The ML-estimated highest optical phonon frequency of Cr2H5Nb6O5 is 38.6 THz.

The ML-estimated highest optical phonon frequency of Ba3Al2As3.97Si0.03 is 11.2 THz.